# Neural-network predictions for materials that may not exist

When interstitial oxygen in Y$_2$Hf$_2$O$_5$S$_2$ (space group I4/mmm) is calculated with ML-DFT-HSE06 (remark: further charges may be stable), the trap level E$_t$ − E$_v$ (+1/0) is 0.08 eV.
When S on Hf's site in Sm2HfS5 (space group Pnma) is calculated with ML-DFT-HSE06 (remark: further charges may be stable; 4f levels left out), the trap level E$_t$ − E$_v$ (+1/0) is 0.50 eV.
We ran ML-DFT-HSE06 on nitrogen incorporated on the oxygen sublattice in Ag$_3$BO$_3$ (space group R-3c) (remark: further charges may be stable) and found that its trap level E$_t$ − E$_v$ (+1/0) is 0.08 eV.
We ran ML-r2SCAN+rVV10 with HSE06 band edges on promethium incorporated on the calcium sublattice in BaCa$_5$Te$_6$ (space group C2/m) (remark: further charges may be stable; 4f levels left out) and found that its trap level E$_t$ − E$_v$ (+1/0) is 2.21 eV.
When interstitial O in Yb3YHo2V6O24 (space group P-1) is calculated with ML-r2SCAN with HSE06 band edges (remark: further charges may be stable; 4f levels left out), the trap level E$_t$ − E$_v$ (+1/0) is 1.21 eV.
When terbium incorporated on the beryllium sublattice in YBe$_3$N$_3$ (space group Pm-3n) is calculated with ML-r2SCAN with HSE06 band edges (remark: further charges may be stable; 4f levels left out), the trap level E$_t$ − E$_v$ (+1/0) is 2.52 eV.
When Fe on Li's site in LiSi2N3 (space group Cmc21) is calculated with ML-r2SCAN with HSE06 band edges (remark: further charges may be stable), the trap level E$_t$ − E$_v$ (+1/0) is 3.97 eV.
When O on Cd's site in Cd5OS4 (space group R3m) is calculated with ML-r2SCAN+rVV10 with HSE06 band edges (remark: further charges may be stable), the trap level E$_t$ − E$_v$ (+1/0) is 0.78 eV.
We ran ML-r2SCAN+rVV10 with HSE06 band edges on magnesium incorporated on the copper sublattice in chalcopyrite CuInTe$_2$ (remark: further charges may be stable) and found that its trap level E$_t$ − E$_v$ (+1/0) is 1.02 eV.
When a vacancy on the oxygen sublattice in PrInO$_3$ perovskite is calculated with ML-DFT-HSE06 (remark: further charges may be stable; 4f levels left out), the trap level E$_t$ − E$_v$ (+1/0) is 2.79 eV.
We ran ML-r2SCAN+rVV10 with HSE06 band edges on barium incorporated on the potassium sublattice in KCdP (space group P4/nmm) (remark: further charges may be stable) and found that its trap level E$_t$ − E$_v$ (+1/0) is 1.21 eV.
We ran ML-r2SCAN with HSE06 band edges on a vacancy on the nitrogen sublattice in Be$_2$GaPN$_4$ (space group I-4) (remark: further charges may be stable) and found that its trap level E$_t$ − E$_v$ (+1/0) is 3.41 eV.
We ran ML-DD-RSH-CAM on a vacancy on the oxygen sublattice in Ca$_4$ZnO$_5$ (space group C2/m) (remark: further charges may be stable) and found that its trap level E$_t$ − E$_v$ (+1/0) is 4.39 eV.
When a phosphorus-on-boron antisite in GaBP$_2$ (space group R3m) is calculated with ML-r2SCAN with HSE06 band edges (remark: further charges may be stable), the trap level E$_t$ − E$_v$ (+1/0) is 1.09 eV.
When an arsenic-on-gallium antisite in ScGa$_3$As$_4$ (space group Cm) is calculated with ML-r2SCAN with HSE06 band edges (remark: further charges may be stable), the trap level E$_t$ − E$_v$ (+1/0) is 0.81 eV.
When aluminum incorporated on the beryllium sublattice in BeSe (space group F-43m) is calculated with ML-DFT-HSE06 (remark: further charges may be stable), the trap level E$_t$ − E$_v$ (+1/0) is 3.41 eV.
When selenium incorporated on the antimony sublattice in Rb$_2$Mg$_5$ZnAgSb$_5$ (space group P-1) is calculated with ML-DFT-HSE06 (remark: further charges may be stable), the trap level E$_t$ − E$_v$ (+1/0) is 1.13 eV.
We ran ML-DFT-HSE06 on fluorine incorporated on the sulfur sublattice in Bi$_2$AsS$_2$ (space group C2/m) (remark: further charges may be stable) and found that its trap level E$_t$ − E$_v$ (+1/0) is 0.65 eV.
We ran ML-DD-RSH-CAM on fluorine incorporated on the sulfur sublattice in Bi$_2$S$_3$ (space group C2/m) (remark: further charges may be stable) and found that its trap level E$_t$ − E$_v$ (+1/0) is 1.40 eV.
We ran ML-r2SCAN with HSE06 band edges on Ta on Hf's site in Al4HfO8 (space group C2/m) (remark: further charges may be stable) and found that its trap level E$_t$ − E$_v$ (+1/0) is 4.25 eV.
When interstitial silver in Ag$_2$Se (space group P4$_3$2$_1$2) is calculated with ML-r2SCAN with HSE06 band edges (remark: further charges may be stable), the trap level E$_t$ − E$_v$ (+1/0) is 0.87 eV.
We ran ML-DD-RSH-CAM on Hf on Y's site in Ba2Y2O5 (space group C2/m) (remark: further charges may be stable) and found that its trap level E$_t$ − E$_v$ (+1/0) is 5.64 eV.
When O vacancy in NaBaAgSiO4 (space group P-42c) is calculated with ML-r2SCAN with HSE06 band edges (remark: further charges may be stable), the trap level E$_t$ − E$_v$ (+1/0) is 1.30 eV.
We ran ML-DFT-HSE06 on a vacancy on the nitrogen sublattice in Ac$_2$Mg$_4$TaNbN$_8$ (space group P-1) (remark: further charges may be stable) and found that its trap level E$_t$ − E$_v$ (+1/0) is 2.63 eV.